Estimated by a model fitted to DFT

{"compound": "diamond-cubic Ge", "space_group": "Fd-3m", "system": "interstitial Li paired with substitutional As on the Ge site at nearest-neighbour distance", "method": "ML-HSE06", "charge-conserving binding energy for As_Ge(+1) + Li_i(+1) → As_Ge–Li_i(+2) [eV]": -0.33}
{"compound": "rutile TiO2", "system": "Zn_Ti + V_Ti complex [-4]", "method": "ML-estimated r2SCAN", "migration barrier [eV]": 1.73}
{"compound": "monoclinic HfO2", "system": "Cu at a site normally held by Hf adjacent to an extra Na atom between lattice sites", "method": "ML-estimated HSE06", "remark": "shallow levels aren't counted", "-1/-2 level below the conduction band minimum [eV]": 2.92}
{"compound": "zinc-blende AlAs", "system": "complex of a single Mo atom replacing Al and a vacancy left by a missing As atom at nearest-neighbour separation", "method": "ML-HSE06", "remark": "shallow levels aren't counted", "+1/0 level relative to the VBM [eV]": 0.8}
{"compound": "α-quartz SiO2", "system": "Al_Si-Sr_Si pair", "method": "ML-predicted HSE06", "remark": "shallow levels aren't counted", "transition level above valence band (-1/-2) [eV]": 3.59}
{"compound": "zinc-blende GaSb", "space_group": "F-43m", "system": "interstitial H atom next to one Sc atom in place of a host Ga atom", "method": "ML-predicted HSE06", "binding energy (positive if they attract) (Sc_Ga(0) + H_i(-1) → Sc_Ga–H_i(-1)) [eV]": 0.27}
{"compound": "C", "space_group": "Fd-3m", "system": "Ga on C's site next to interstitial Na", "method": "ML-HSE06", "binding energy associated with Ga_C(-1) + Na_i(+1) → Ga_C–Na_i(0) [eV]": 1.36}
{"compound": "wurtzite ZnO", "system": "nearest-neighbour pair of a vacancy on the Zn sublattice and Fe occupying one Zn site", "method": "estimated HSE06", "binding energy (positive if they attract) (Fe_Zn(+1) + v_Zn(0) → Fe_Zn–v_Zn(+1)) [eV]": 0.75}
{"compound": "zinc-blende GaAs", "system": "As on Ga's site next to Ti on Ga's site", "method": "ML-estimated HSE06", "remark": "shallow levels aren't counted", "energy of the +3/+2 transition above the valence band top [eV]": 0.06}
{"compound": "LaAlO3", "space_group": "R-3c", "system": "Be migration by the interstitial mechanism, rhombohedral, charge +2", "method": "ML-estimated r2SCAN", "migration enthalpy [eV]": 1.46}
{"compound": "baddeleyite (ZrO2)", "system": "nearest-neighbour pair of B substituting for Zr and S at a site normally held by O", "method": "ML-predicted HSE06", "remark": "shallow levels aren't counted", "E(+3/+1) − E_VBM [eV]": 2.13}
{"compound": "β-Ga2O3", "system": "Na atom occupying a Ga site next to an extra, interstitial Ga atom", "method": "estimated HSE06", "energy lowering upon pairing, Na_Ga(-1) + Ga_i(+3) → Na_Ga–Ga_i(+2) [eV]": 2.7}
{"compound": "α-Al2O3", "system": "substitutional Fe on the Al site with S substituting for O as its nearest neighbour", "method": "ML-HSE06", "pair binding energy (Fe_Al(+1) + S_O(+4) → Fe_Al–S_O(+5)) [eV]": 0.15}
{"compound": "alpha-quartz GeO2", "space_group": "P3121", "system": "single Br atom replacing O with one F atom in place of a host O atom as its nearest neighbour", "method": "ML-HSE06", "remark": "shallow levels aren't counted", "ε(+2/0) − E_V [eV]": 3.27}
{"compound": "h-BN", "space_group": "P63/mmc", "system": "C_B-In_B complex", "method": "ML-estimated HSE06", "remark": "shallow levels aren't counted", "transition level above valence band (-1/-2) [eV]": 5.52}
{"compound": "zinc-blende ZnTe", "system": "Si atom at an interstitial site, q = 0", "method": "ML-r2SCAN", "rate-limiting migration barrier [eV]": 0.52}